orthorhombic CaLaBiSe4 (#62) / ML-r²SCAN+rVV10 / estimated energy band gap 1.7 eV
β-(Al0.75In0.25)2O3–β-Al0.5In0.5GaO3 heterointerface on β-Ga2O3(001) / an ML model of a dielectric-dependent hybrid + spin-orbit coupling (remark: this method failed a lab check) / barrier height for holes going from the first layer to the second layer -0.5 eV